Learned estimates of DFT results for possibly hypothetical materials:

Sr4Cu2O11 (C2/m); ML-HSE; predicted band gap 1.73 eV
MgRh3Sr2(0001) surface (R-3m); an ML model of the study of adsorption in HSE06+D4 (starting from r2SCAN's structures); CH3 adsorption energy (HSE06+D4) 0.06 eV
Nb3Sn/β-Ga2O3(100) contact; ML-r2SCAN with HSE06 band edges (remark: this method failed a lab check); n-type Schottky barrier height 0.41 eV
NbP(001) [I4_1md]/C(100) [Fd-3m]; ML-r2SCAN+rVV10 (remark: this method failed a lab check); W_sep 4.89 J/m^2
Pd2B (Pmma); ML-r²SCAN; bulk modulus B 196 GPa
Zn4Er8Ba5O21 (I4/m), Tm(Ba); ML-HSE (remark: further charges may be stable; 4f levels left out); (+/0) CTL above the VBM 4.37 eV
LaPd3/Ge(001) contact; ML-r2SCAN with HSE06 band edges (remark: this method failed a lab check); n-type Schottky barrier height 0.49 eV
ZnMg2P2 (P2_1/m), Cr(Zn); ML-r2SCAN with HSE06 band edges (remark: further charges may be stable); (0/-) CTL above the VBM 0.96 eV
Nb16ZrHf7C24 (P-6m2), one hafnium and one carbon atom with their lattice sites swapped, charge: 0; ML-r²SCAN; close anti-site pair energy 8.21 eV
NaTaO3/BiAl0.5Ga0.5O3 heterostructure grown on Sr0.5Pb0.5HfO3(001); an ML model of a dielectric-dependent hybrid + SOC (remark: this method failed a lab check); barrier height for holes going from NaTaO3 to BiAl0.5Ga0.5O3 -0.57 eV
TaAcSr3O10 (I4_1/a), 300 K; ML-r²SCAN; lattice thermal conductivity κl in the absence of isotopic disorder 1.84 W/m·K
Ag3PS4(100) [Pmn2_1]/Ca3VN3(100) [Cmcm] junction; ML-r2SCAN+rVV10 with HSE06 band edges; barrier height for holes going from Ag3PS4 to Ca3VN3 -1.26 eV